A machine-learned model estimated all of the following values to approximate the stated functional; they are not calculations or measurements. Some random noise has been added.

[ML-predicted r2SCAN] The interfacial work of separation for Li2O(111) (antifluorite type) coated with Pt(111), with 7.9e14 Cl atoms per square centimetre at the boundary (remark: not checked against measurements) is about 0.7 J m-2.
This section concerns the Sn(100)/LiF(001) (rock salt type) interface after the addition of 4.2e14 atoms/cm² of F (remark: not checked against measurements), whose work of separation after relaxation in ML-predicted r2SCAN is 0.2 J m-2.
Our ML-predicted r2SCAN+rVV10 estimate of the relaxed work of separation for Ag(111) in contact with Pd2Si(10-11) (Fe2P type) across an interface containing O at a dose of 3.5e14 cm^-2 (remark: this method has passed no lab check, and failed one on pairs that react) is 1.52 J m-2.
Q: What is the ML-predicted r2SCAN relaxed adhesion energy (work per area to split the interface, minimized over which surface keeps the impurity) for Ru(0001) deposited over F at an areal density of 9.4 nm^-2 on Zr-terminated CaZrO3(010) (orthorhombic perovskite type) (remark: not checked against measurements)? A: about 1.4 J m-2.
For a layer of Na(110) on a substrate of ZrO2(210) (polar orthorhombic hafnia structure) with O at a dose of 6.9e14 cm^-2 sandwiched between them (remark: this method failed a lab check: a work of adhesion's change between two substrates), we find the ML-predicted r2SCAN+rVV10 interfacial work of separation to be 0.7 J m-2.
Checked the ML-predicted r2SCAN+rVV10 relaxed work of separation for the interface between AgMg(110) and Si-terminated Ti3SiC2(0001) (312 MAX type) containing B impurities at 9.0e14 cm⁻² (remark: this method has passed no lab check, and failed one on pairs that react) and got about 1.83 J m-2.
